Estimates for ideal, clean interfaces

We ran ML-estimated r²SCAN+rVV10 on Zn(0001) on VSi2(0001) (C40 structure) (remark: this method has passed no lab check, and failed one on pairs that react) and found that its work of separation W_sep is 1.9 J m-2.